Machine-learned estimates follow: all values approximate what the named method would give, and none is a calculation or measurement. Some random noise has been added.

At the estimated HSE06 level, the interstitial-to-cluster binding energy for a cluster of four Mg substituted next to a vacancy in Ge (Fd-3m) with the W interstitial attached (remark: all defects neutral) is 2.7 eV.
Within estimated HSE06, the binding energy (energy released when two neutral defects form a neutral pair) for Si (Fd-3m) containing Mn on the Si sublattice and a substitutional Cr atom as nearest neighbours comes to about 2.1 eV.
For a system consisting of Li occupying one Ge site directly beside a single La atom replacing Ge in SiGe (F-43m), the estimated HSE06 pairing energy (isolated neutral defects minus neutral pair, positive if bound) is 2.3 eV.
Next is the nearest-neighbour configuration of Ta on the Si sublattice and Ga occupying one Si site in Si, where estimated HSE06 puts the binding energy (energy released when two neutral defects form a neutral pair) at 1.14 eV.
As for one Ag atom in an interstitial position immediately neighbouring N at a site normally held by Ge in SiGe (F-43m), the pair stabilization energy (energy saved by combining two neutral defects into a neutral complex) with estimated HSE06 comes out at 1.6 eV.
Turning to a complex of interstitial Zn and an extra Cu atom between lattice sites at nearest-neighbour separation in SiGe, the estimated HSE06 binding energy (drop in energy from two distant neutral defects to one neutral pair) amounts to 0.74 eV.
As for a single Br atom replacing Si in the first coordination shell of an extra H atom between lattice sites in Si (Fd-3m), the binding energy (neutral pair relative to its separate neutral parts, positive if bound) with estimated HSE06 comes out at 1.59 eV.
Estimated HSE06 predicts the pair binding strength (energy by which the neutral pair lies below its separate neutral constituents) for Re substituting for Ge with an interstitial N atom as its nearest neighbour in SiGe, ordered as zinc blende (the real alloy is random) to be 2.1 eV.
Note that the estimated HSE06 defect-defect binding energy for Y at a site normally held by Si adjacent to Sr occupying one Si site in silicon (remark: all defects neutral) is about 2.2 eV.
Estimated HSE06 | Si containing the Ta interstitial attached to the vacancy-dopant cluster Sn4V | trapping energy (energy released when the neutral cluster binds one more neutral interstitial) | 1.3 eV
As for Sn at a site normally held by Ge immediately neighbouring La at a site normally held by Ge in germanium, the pair dissociation energy (energy needed to split the neutral pair into isolated neutral defects) with estimated HSE06 comes out at about 0.35 eV.
Density functional theory with estimated HSE06 puts the association energy (energy released on pairing, with all species neutral) for the Cr-on-Ge substitution with one Se atom in place of a host Si atom as its nearest neighbour in SiGe (F-43m) at 2.0 eV.
For a vacancy left by a missing Si atom and the Zr interstitial in adjacent positions in the SiGe (F-43m) lattice (remark: all defects neutral), the pairwise binding energy at the estimated HSE06 level of theory is 2.8 eV.
Method: estimated HSE06; property: defect binding energy (pair and separate parts all uncharged, positive means bound); structure: one Hf atom in place of a host Si atom and an interstitial Sc atom side by side in SiGe, ordered as zinc blende (the real alloy is random); value: 1.6 eV.
With the estimated HSE06 functional, the binding energy for a complex of a single Ta interstitial and the La-on-Ge substitution at nearest-neighbour separation in SiGe, ordered as zinc blende (the real alloy is random) (remark: all defects neutral) works out to about 2.5 eV.
The estimated HSE06 data give the defect-defect binding energy for the nearest-neighbour configuration of one Ta atom in an interstitial position and Ca substituting for Si in SiGe, ordered as zinc blende (the real alloy is random) (remark: all defects neutral) as about 2.3 eV.
The estimated HSE06 prediction for the binding energy of the added interstitial of N at an interstitial site added to a complex of one vacancy and two Al on adjoining lattice sites in germanium (remark: all defects neutral) is 4.27 eV.
Here the association energy (energy released on pairing, with all species neutral) for the 1NN complex of a single Mn interstitial with substitutional Ru on the Ge site in SiGe is given by estimated HSE06 as 1.8 eV.
